Compound & Theory & Interfacial energy per unit area (γ$_{int}$) [J m-2] \\
\hline
nickel disilicide/SiGe(110) stack & ML-r2SCAN & 0.9 \\
Yb3Ge5 on GaSb(110) & ML-r2SCAN & 0.2 \\